Surrogate-model predictions

Sr(111) on SiO2(100) (rutile structure) by surrogate r²SCAN+rVV10 (remark: this method failed a lab check: a work of adhesion's change between two substrates) => work of separation 0.9 J/m2
Nb₅Te₄(110) deposited on SrMg₂Bi₂(101̄1) by surrogate r²SCAN+rVV10 (remark: this method failed a lab check: work of separation) => work of separation 0.4 J/m2
HfTe₂(0001) deposited on NdOCl(001) by surrogate r²SCAN+rVV10 (remark: this method failed a lab check: work of separation) => work of separation 0.2 J/m2
CoAl(110) coating on PtCoO₂(112̄0) by surrogate r²SCAN+rVV10 (remark: this method has passed no lab check, and failed one on pairs that react) => work of separation 3.1 J/m2